Estimates, from a fitted model

# ML-estimated formation enthalpy per atom [eV/atom]; ML-estimated linear thermal expansion coefficient [10⁻⁶/K]
ClEu$_{3}$O$_{4}$ is -3.31 11
RbHf2N3 is -1.54 8
Nd$_{2}$MnSe$_{4}$ is -1.77 11
GdCuPO is -1.96 13
Mo2P3 is -0.61 7.7
V0.291Ru0.679Sb2 is -0.20 11
ScC2 is -0.29 10
Rb$_{4}$ZnBr$_{6}$ is -1.85 39
EuBr2 is -2.38 24
YErSICl3 is -2.34 16
SiW is -0.24 7.0
Zn(SbSe$_{2}$)$_{2}$ is -0.40 15
Y$_{6}$Mn$_{2}$O$_{13}$ is -3.38 10
YS3Fe is -1.47 13
Li$_{3}$FeF$_{6}$ is -2.95 22
Na8SnSe6 is -1.12 28
In$_{4}$NiCSe$_{6}$S$_{3}$ is -0.44 13
Ni$_{3}$SnTe$_{6}$O$_{17}$ is -1.24 14
CrAg$_{2}$BiSb$_{2}$O$_{9}$ is -1.42 9
Eu$_{0.94}$Ba$_{0.06}$O (space group Fm-3m, No. 225) is -3.14 15
As$_{11}$Na$_{3}$ is -0.20 22
Sc$_{5}$Ge$_{3}$ is -0.96 12
Li$_{2}$H$_{2}$C$_{2}$O$_{5}$ is -1.58 29
Er2Tl is -0.43 14